At the ML-HSE level, Ir$_{2}$PtNaO$_{6}$ (No. 65) shows an estimated band gap of 0.00 eV. At the ML-HSE level, Sc$_{3}$O$_{4}$ (No. 227) shows an estimated band gap of 0.00 eV. At the ML-HSE level, Mg$_{12}$GaBIr$_{4}$ (No. 187) shows an estimated band gap of 0.00 eV. At the ML-HSEsol level, Bi$_{3}$YSe$_{6}$ (No. 11) shows an estimated band gap of 1.33 eV. According to ML-HSE, SnBaTl$_{2}$Te$_{4}$ (No. 114) has an estimated band gap of 0.99 eV. At the ML-HSE level, ordered Na$_{1.875}$Li$_{0.125}$PtH$_{2}$F$_{8}$ (No. 5) shows an estimated band gap of 4.22 eV. At the ML-HSE level, Nb$_{8}$Bi$_{2}$SrO$_{8}$F$_{32}$ (No. 3) shows an estimated band gap of 5.69 eV. According to ML-HSE, SnCd$_{6}$Zn$_{2}$Ho$_{3}$ (No. 1) (remark: 4f levels left out) has an estimated band gap of 0.00 eV.